Estimated by a model fitted to DFT

Q: What does surrogate hybrid DFT (HSE06) give for Li on Hf's site next to interstitial O in monoclinic HfO2 in P21/c (remark: shallow levels aren't counted)?
A: The (-/3-) level relative to the valence band maximum is 2.12 eV.